ML-r2SCAN meta-GGA gives Rh₃Sn₃Ga₂ (space group Cmcm) a width of the hyperbolic frequency range of 0.000 eV.

ML-r2SCAN meta-GGA gives CaAuZn₂In (space group I4/mmm) a width of the hyperbolic frequency range of 0.000 eV.